Neither calculated nor measured, every value below is a machine-learned model's estimate of what the named method would find. Some random noise has been added.

For the amorphous Al2Ti2O7/Si(001) heterointerface hosting one vanadium atom in an interstitial position (remark: an idealized interface; a learned potential made the glass), the ML-predicted r2SCAN segregation energy (best interface site versus semiconductor bulk, negative values favour pile-up) is -0.6 eV.
The pair binding energy for the 1NN complex of a single Sb atom replacing Si with the Sc_Zr substitutional defect in zircon, ZrSiO4 (remark: all defects neutral), according to ML-predicted HSE06, is 5.3 eV.
The bulk-to-interface segregation energy that ML-predicted r2SCAN assigns to substitutional Te on the Si site at the boundary between Si(111) and a film of VGe2 (CrSi2 type) (remark: an idealized interface) is about -2.1 eV.
With the ML-predicted HSE06 functional, the pair binding strength (energy by which the neutral pair lies below its separate neutral constituents) for the nearest-neighbour pair of Bi occupying one O site and the Mg_Si substitutional defect in HfSiO4 works out to 6.3 eV.
For the defect-pair binding energy for a complex of a single C atom replacing Ge and Bi on the Ge sublattice at nearest-neighbour separation in SiGe, ordered as zinc blende (the real alloy is random) (remark: all defects neutral), the ML-predicted HSE06 value is 0.42 eV.
The interfacial work of separation that ML-predicted r2SCAN assigns to Cu(111) deposited over N impurities at 9.3e14 cm⁻² on B-ended aluminium diboride-type NbB2(0001) (remark: not checked against measurements) is about 0.9 J/m².
Modelling SiGe (F-43m) with the Se_Si substitutional defect sitting right next to interstitial vanadium (remark: all defects neutral) with ML-predicted HSE06, one finds that the pairwise binding energy is 0.6 eV.
The predicted relaxed work of adhesion for the CuZn(110)/rhombohedral MoB2-type MoB2(01-12) interface with an amount of N equivalent to 1/4 ML (remark: this method has passed no lab check, and failed one on pairs that react), using ML-predicted r2SCAN+rVV10, is 2.1 J/m2.
Estimated neutral-pair binding energy (positive when the pair is more stable than its separate neutral parts) for interstitial Mo as a nearest neighbour of the Se_As substitutional defect in zinc-blende BAs (ML-predicted HSE06): 0.82 eV.
Within the ML-predicted r2SCAN approximation, the work of separation (relaxed separated slabs minus the joined interface, per unit area, with the impurity on its preferred side) for a film of Y(0001) on MoB(112) (α-MoB structure) with an amount of F equivalent to 0.70 ML at the interface (remark: not checked against measurements) takes the value about 2.6 J/m2.
The ML-predicted r2SCAN+rVV10 number for the relaxed separation energy per unit area of the CoAl(110)/Mo-ended A15-type Mo3Si(001) junction incorporating Cl at 3.5 atoms per nm² (remark: this method has passed no lab check, and failed one on pairs that react) is about 1.2 J/m².
When NiAl(110) on W5Si3-type Mo5Si3(101) with a sheet density of 5.8e14 F atoms per cm² between them (remark: not checked against measurements) is treated with ML-predicted r2SCAN, the relaxed work of separation is 1.1 J/m².
The sequential binding energy (energy with which the preformed neutral cluster holds one further neutral interstitial) obtained with ML-predicted HSE06 for the Ni_i defect bound to the vacancy-centred In4V cluster in silicon is about 1.44 eV.
The film-substrate work of separation (including relaxation, with the impurity remaining on the surface where it is more stable) obtained with ML-predicted r2SCAN for Pt(001) deposited over Cl impurities at 9.2e14 cm⁻² on LiTaO3(10-10) (lithium niobate structure) (remark: not checked against measurements) is 0.2 J/m².
The ML-predicted HSE06 functional places the pair stabilization energy (energy saved by combining two neutral defects into a neutral complex) for ZnTe with Na at an interstitial site sitting right next to S at a site normally held by Te at about 0.3 eV.
According to ML-predicted HSE06, the total binding energy (energy released on assembling the neutral cluster from isolated neutral defects) for the CAsV cluster in silicon equals 1.8 eV.
When the CaGe/Si(110) interface with Sn on the Si sublattice (remark: an idealized interface) is treated with ML-predicted r2SCAN, the solute segregation energy (energy with the dopant at its preferred interface site less that with it in the semiconductor) is about -0.8 eV.
Using ML-predicted HSE06, we find that the neutral-pair binding energy (positive when the pair is more stable than its separate neutral parts) for a pair of adjacent defects in SiGe (F-43m) comprising the Cr_Si substitutional defect and a single Ag interstitial is 2.9 eV.
